Values estimated by a neural network for known or invented materials (not calculations).

ML-DFT-r2SCAN run on Mg2Ga3SbO8 (space group R-3m) finished: heat of formation = -2.14 eV per atom